Machine-learning estimates for possibly hypothetical materials

1. orthorhombic Co₄GaPt₄ [Cmmm]: ML-HSE06 estimated band gap 0.0 eV
2. Mg6HfO8 [P4332]: ML-HSE06 estimated band gap 6.4 eV
3. monoclinic CuFr₂H₃ [C2/c]: ML-HSE06 estimated band gap 2.4 eV
4. cubic CaInMgSn [F4̄3m]: ML-HSE06 estimated band gap 0.0 eV
5. tetragonal Al₂Ga₂MnRh₂ [P4mm]: ML-HSE06 estimated band gap 0.0 eV
6. trigonal NiPb₃Se₄ [P3̄m1]: ML-HSE06 estimated band gap 0.4 eV
7. monoclinic N₂O₂Tm₂Zr [C2]: ML-HSE06 (remark: 4f levels left out) estimated band gap 3.2 eV
8. monoclinic GeMg₂N₄Ti [C2]: ML-HSE06 estimated band gap 3.1 eV